formula, symmetry, system, functional, remark, result
1L-SnSe2 in contact with TiSe2, -, -, ML-r2SCAN+rVV10 with HSE06 band edges, this method failed a lab check, n-type Schottky barrier height 0.40 eV
CaMgNi2, No. 63, -, ML-r2SCAN, -, predicted Eg 0.00 eV
P2S3 (0 0 1), No. 31, from the bulk band edges, ML-r2SCAN+rVV10, -, ionization potential (IP) 6.03 eV
NbSb31O48, No. 1, -, ML-r2SCAN, without LO-TO splitting, ω_max(Γ) 768 cm^-1
Y3Ni2Al6, Im-3m, -, ML-HSE06, -, predicted Eg 0.00 eV
Sr3TlV3ZnO13, R-3c, at 300 K, ML-r2SCAN, -, lattice thermal conductivity κ_pure of isotopically pure material 1.24 W m⁻¹ K⁻¹
amorphous Ge40Ti37La23 oxynitride with 40% N, -, -, an ML model of a learned potential, -, ρ_mass 4.90 g/cm³
KGaAs2O7, No. 2, -, ML-r2SCAN, -, bulk modulus 59 GPa
"LaIr5 on Si(110), with segregated Ca", -, -, ML-r2SCAN with HSE06 band edges, this method failed a lab check, n-type Schottky barrier height 0.54 eV
K2Na6ThTe6, No. 148, -, ML-r2SCAN+rVV10, -, formation energy -1.24 eV per atom
amorphous As73Ti10Sr9Mg8 oxynitride with 5% N, -, -, ML-r2SCAN, a learned potential made the glass, predicted electronic band gap taking tail states into account 2.87 eV
Ta (110) coating on molybdenum disilicide-type WSi2 (101), -, -, ML-r2SCAN+rVV10, this method failed a lab check, work of separation W_sep 4.53 J/m²
Ag2CdSiTe4, No. 82, carriers: electrons, "ML-HSE06 with spin-orbit coupling where it matters, over all directions", -, electron effective mass m* 0.123 mₑ
Si (110)/Ta5B6 interface, -, -, ML-r2SCAN with HSE06 band edges, this method failed a lab check, n-type Schottky barrier height 0.51 eV
Cs3HSe2O8 (2 0 -1), No. 15, from the bulk band edges, ML-r2SCAN, -, ionization potential (IP) 6.43 eV
largely disordered SrZr on amorphous Al2O3 with 4.5 O/nm² between them, -, -, ML-r2SCAN, a learned potential made the glass, unrelaxed W_sep 3.00 J/m²